Properties predicted by machine learning for materials that may not exist (not simulated directly).

Formula, Symmetry, Theory, Result
Hf₂Zr₃NiSbPb₄Se₂, "P4mm, no. 99", ML-r2SCAN, B0 83 GPa
copper containing dissolved arsenic at 500 kelvin, -, ML-r2SCAN, grain boundary segregation free energy -0.62 eV